Estimated by a model fitted to DFT

At the ML-predicted r2SCAN+rVV10 level, P6$_{3}$/mmc Ru(10$\bar{1}$1)/P6$_{3}$/mmc WS$_{2}$(0001) (remark: this method failed a lab check: work of separation) shows a work of separation (WoS) of 1.5 J m⁻².

According to ML-predicted r2SCAN+rVV10, Im$\bar{3}$ IrAs$_{3}$(100)/P4/nmm NdSF(001) has a work of separation (WoS) of 0.7 J m⁻².

At the ML-predicted r2SCAN+rVV10 level, C2/m TaSb$_{2}$(001)/Pnma GeS(001) (remark: this method failed a lab check: work of separation) shows a work of separation (WoS) of 1.9 J m⁻².

At the ML-predicted r2SCAN+rVV10 level, P4$_{2}$/mnm TaO$_{2}$(110)/Cmc2$_{1}$ K$_{2}$S$_{3}$(010) (remark: this method failed a lab check: work of separation) shows a work of separation (WoS) of 1.3 J m⁻².

At the ML-predicted r2SCAN+rVV10 level, Fm$\bar{3}$m NbC(100)/F$\bar{4}$3m InSb(100) (remark: this method failed a lab check: work of separation) shows a work of separation (WoS) of 1 J m⁻².

According to ML-predicted r2SCAN+rVV10, P4/mmm CuAu(110)/I4/mcm Co$_{2}$B(101) has a work of separation (WoS) of 3.1 J m⁻².

According to ML-predicted r2SCAN+rVV10, Rh(001) on V2C(110) (ζ-Fe2N structure) (remark: this method has passed no lab check, and failed one on pairs that react) has an interfacial cleavage energy of 5.5 J m⁻².

According to ML-predicted r2SCAN+rVV10, P$\bar{3}$m1 SnS$_{2}$(0001)/F$\bar{4}$3m InSb(111)A has a work of separation (WoS) of 0.3 J m⁻².

According to ML-predicted r2SCAN+rVV10, I4/mcm Zr$_{2}$Si(101)/R$\bar{3}$m RbSmO$_{2}$(10$\bar{1}$4) (remark: this method failed a lab check: work of separation) has a work of separation (WoS) of 1.3 J m⁻².

According to ML-predicted r2SCAN+rVV10, Fd$\bar{3}$m HfMo$_{2}$(110)/Fm$\bar{3}$m ThN(100) has a work of separation (WoS) of 3.2 J m⁻².

At the ML-predicted r2SCAN+rVV10 level, Fm-3m Rb2PtCl6(111) on P63/mmc MoTe2(0001) shows a work of separation (WoS) of 0.3 J m⁻².

According to ML-predicted r2SCAN+rVV10, Be(0001) on Ni$_{2}$B(101) (remark: this method has passed no lab check, and failed one on pairs that react) has an interfacial cleavage energy of 4.2 J m⁻².

At the ML-predicted r2SCAN+rVV10 level, P$\bar{3}$m1 TiS$_{2}$(0001)/P6$_{3}$/mmc SrAgP(10$\bar{1}$2) shows a work of separation (WoS) of 1.1 J m⁻².

At the ML-predicted r2SCAN+rVV10 level, Cmcm VB(010)/Pnma Ru$_{2}$Si(010) shows a work of separation (WoS) of 5.4 J m⁻².

According to ML-predicted r2SCAN+rVV10, Pnnm RuSb$_{2}$(110)/Pnma GdScO$_{3}$(100) has a work of separation (WoS) of 0.7 J m⁻².

According to ML-predicted r2SCAN+rVV10, I4$_{1}$/amd Sn(101)/R$\bar{3}$ CrI$_{3}$(0001) (remark: this method failed a lab check: work of separation) has a work of separation (WoS) of 0.4 J m⁻².